Crystal	Method	Remark	Result
melt-quenched amorphous (SiO2)0.844(Ta2O5)0.104(Y2O3)0.052	ML-DFT-HSE06	a learned potential made the glass	predicted gap with tail states 5.31 eV
amorphous As18Ga15Se67	ML-DFT-HSE06	a learned potential made the glass	predicted E_gap (excl. tail states) 1.99 eV